Surrogate-model predictions for possibly hypothetical materials (not simulated directly).

FePt2Al7(100) surface (space group P4/mnc, #128) by ML-r2SCAN → surface energy 1.58 J/m²
La4PdCu2In (space group R-3m, #166) by ML-r2SCAN → bulk modulus 57 GPa
NaCeS2 (space group R-3m) by ML-r2SCAN+rVV10 and HSE06 → static permittivity 12.2
La2NiVO6 (space group P2_1/c, #14) by ML-r2SCAN+U → hole mass 7.4 m_e